Estimates, from a fitted model

# ML-estimated Debye temperature Θ_D [K]; ML-estimated melting point [kelvin]
Al4Ta (Im-3m) 443, 1600
LuFe 255, 1500
Ru4LuP12 556, 1700
BaFe2Sb2 245, 1500
LaFe2Rh2As12 372, 1300
TiNiAs 385, 1700
Sb2AsRh 292, 1200
H2Pb2Se2SBr3 139, 580